Surrogate-model predictions

alpha-quartz silicon(IV) oxide (P3₂21, trigonal), Si-site B paired with Si-site Lu (B_Si–Lu_Si); ML-estimated HSE06 (remark: shallow levels aren't counted); charge-state transition level (0/-) referenced to the VBM 2.24 eV
α-aluminum(III) oxide, O-site I paired with a missing O atom (I_O–v_O); surrogate HSE06 (remark: shallow levels aren't counted); charge-state transition level (3+/2+) referenced to the VBM 3.39 eV